Machine-learning estimates, not calculations

compound  functional  remark  W_sep [J/m2]
orthorhombic AlInN2(010) [wurtzite (10-10)] with a fluorite-type PrH2(110) overlayer  estimated r2SCAN+rVV10  this method failed a lab check: work of separation  2.2
Fddd TiGe2(111) on P63/mmc La(0001)  estimated r2SCAN+rVV10  -  2.5
cubic CrN(100) with a rock-salt ThSe(100) overlayer  estimated r2SCAN+rVV10  this method failed a lab check: work of separation  1.2
Fm-3m Ir2P(100) on P-6m2 NbN(10-10)  estimated r2SCAN+rVV10  -  3.4
rhombohedral Sb2Te3(0001) with a rhombohedral B(10-11) overlayer  estimated r2SCAN+rVV10  -  1.8
rhombohedral CrCl3(0001) with a cubic TiRu(111) overlayer  estimated r2SCAN+rVV10  this method failed a lab check: work of separation  0.8
Cu3Au(111) on Al-ended AlB2(0001) (aluminium diboride structure)  estimated r2SCAN+rVV10  this method has passed no lab check, and failed one on pairs that react  3.1
Pm-3m RuAl(110) on Fm-3m PtSn2(110)  estimated r2SCAN+rVV10  -  2.6
P63mc InN(11-20) on I41/amd Mg2NF(001)  estimated r2SCAN+rVV10  -  1.9
Cmce Ba2PdF6(100) on I-42m Cu2CdSnTe4(001)  estimated r2SCAN+rVV10  -  0.5
cubic TiIr3(110) with a tetragonal Mo5Si3(110) overlayer  estimated r2SCAN+rVV10  -  5.6
P4132 Mo3Al2C(100) on Fm-3m NbN(100)  estimated r2SCAN+rVV10  -  3.8